Approximate values: calculated results with some random noise added.

For a system consisting of silicon-site aluminum neighboring silicon-site aluminum in β-silicon nitride (P63/m), the approximate DFT-HSE06 binding energy (neutral defects, positive = bound) is 0.3 eV.
The approximate DFT-HSE06 functional places the binding energy (neutral defects, positive = bound) for a substitutional tin impurity neighboring a lattice vacancy in silicon (Si) at 1.02 eV.
Approximate DFT-HSE06 | hafnium-site calcium neighboring hafnium-site titanium in monoclinic hafnium oxide (remark: the host may rearrange around Ca_Hf–Ti_Hf(0); the host may rearrange around Ca_Hf(0)) | binding energy (neutral defects, positive = bound) | about 0.45 eV
As for indium-site tin neighboring a vacant indium site in cubic indium oxide, the binding energy (neutral defects, positive = bound) with approximate DFT-HSE06 comes out at 0.79 eV.
For zinc-site lithium neighboring fluorine in an interstitial position in IGZO (InGaZnO4) (P2/m, alloy with ordered site occupancy) (remark: Li_Zn–F_i(0) can rearrange into a lower defect; Li_Zn–F_i can rearrange into a lower defect; F_i can rearrange into a lower defect), approximate DFT-HSE06 gives the binding energy (neutral defects, positive = bound) as about 0.4 eV.
Note that the approximate DFT-HSE06 binding energy (neutral defects, positive = bound) for aluminum-site calcium neighboring aluminum-site silicon in α-alumina (R-3c) is about 7.1 eV.
